# Output of a DFT surrogate (not first-principles results)

TbHg (110) deposited on SiC (110) [F-43m]
functional: ML-r2SCAN+rVV10
remark: this method failed a lab check
work of separation W_sep: 2.8 J m-2

Bi2O2Te (112) deposited on SrZn2As2 (0001)
functional: ML-r2SCAN+rVV10
remark: this method failed a lab check
work of separation W_sep: 0.7 J m-2

HoS (100) deposited on LiBr (100)
functional: ML-r2SCAN+rVV10
remark: this method failed a lab check
work of separation W_sep: 0.4 J m-2

I4/mmm La2BiO2(101) on I-4 Hg2GeSe4(001)
functional: ML-r2SCAN+rVV10
remark: this method failed a lab check
work of separation W_sep: 1.0 J m-2

GaSb (110) deposited on AlB2 (0001), fit 2
functional: ML-r2SCAN+rVV10
remark: this method failed a lab check
work of separation W_sep: 1.3 J m-2

CoPt (100) deposited on CuGaSe2 (103)
functional: ML-r2SCAN+rVV10
remark: this method failed a lab check
work of separation W_sep: 2.2 J m-2

P (010) deposited on GaSb (110), fit 4
functional: ML-r2SCAN+rVV10
remark: this method failed a lab check
work of separation W_sep: 0.3 J m-2

R3m BaTiO3(11-20) on Pm-3m TmMg(110)
functional: ML-r2SCAN+rVV10
remark: this method failed a lab check
work of separation W_sep: 2.7 J m-2

Nb (110) deposited on AgCd2GaS4 (010)
functional: ML-r2SCAN+rVV10
remark: this method failed a lab check
work of separation W_sep: 2.4 J m-2

Tb (0001) deposited on MoSe2 (0001)
functional: ML-r2SCAN+rVV10
remark: this method failed a lab check
work of separation W_sep: 1.5 J m-2

Pd3Sn (100) deposited on tetragonal Hf2S (101), fit 2
functional: ML-r2SCAN+rVV10
remark: this method failed a lab check
work of separation W_sep: 4.0 J m-2

PtSi (011) deposited on BaZnOS (010)
functional: ML-r2SCAN+rVV10
remark: this method failed a lab check
work of separation W_sep: 0.9 J m-2

Sr4P2O (101) deposited on InSb (110)
functional: ML-r2SCAN+rVV10
remark: this method failed a lab check
work of separation W_sep: 0.8 J m-2

DyH2 (111) deposited on CrN (100), fit 2
functional: ML-r2SCAN+rVV10
remark: this method failed a lab check
work of separation W_sep: 1.9 J m-2

C2/m Al2O3(100) on Pm-3m BaSnO3(100)
functional: ML-r2SCAN+rVV10
remark: this method failed a lab check
work of separation W_sep: 2.1 J m-2

SnS2 (0001) deposited on Sb2S3 (100)
functional: ML-r2SCAN+rVV10
remark: this method failed a lab check
work of separation W_sep: 0.2 J m-2

ZrC (100) deposited on Ni3P (100), fit 4
functional: ML-r2SCAN+rVV10
remark: this method failed a lab check
work of separation W_sep: 3.0 J m-2

Cr3C (010) deposited on CoSi2 (111)
functional: ML-r2SCAN+rVV10
remark: this method failed a lab check
work of separation W_sep: 4.9 J m-2

CaCd2P2 (0001) deposited on LaSn3 (111)
functional: ML-r2SCAN+rVV10
remark: this method failed a lab check
work of separation W_sep: 1.0 J m-2

P-62m TaN(11-20) on I-42d CuAlTe2(001)
functional: ML-r2SCAN+rVV10
remark: this method failed a lab check
work of separation W_sep: 0.7 J m-2

ZnCN2 (100) deposited on RbErO2 (10-11)
functional: ML-r2SCAN+rVV10
remark: this method failed a lab check
work of separation W_sep: 0.9 J m-2

AlTaO4 (010) deposited on InF3 (10-14)
functional: ML-r2SCAN+rVV10
remark: this method failed a lab check
work of separation W_sep: 1.7 J m-2

MgO2H2 (0001) deposited on SrGeO3 (10-1)
functional: ML-r2SCAN+rVV10
remark: this method failed a lab check
work of separation W_sep: 0.4 J m-2

Fd-3m Ti2C(100) on P3221 SiO2(10-10)
functional: ML-r2SCAN+rVV10
remark: this method failed a lab check
work of separation W_sep: 3.5 J m-2